Surrogate-model predictions

{"compound": "monoclinic HfO2", "system": "complex of a P_O substitution and a N atom at an interstitial site", "method": "estimated HSE06", "remark": "shallow levels aren't counted", "transition level for +2/+1 relative to the VBM [eV]": 2.82}
{"compound": "α-Al2O3", "space_group": "R-3c", "system": "Al_i defect next to one Fe atom in place of a host Al atom", "method": "estimated HSE06", "remark": "shallow levels aren't counted", "ε(+2/+1) above the valence band maximum [eV]": 5.72}